ML-estimated total thermal conductivity [Cu<sub>3</sub>Zr<sub>2</sub>Tb<sub>3</sub>Sb<sub>4</sub>] = 7.8 W m⁻¹ K⁻¹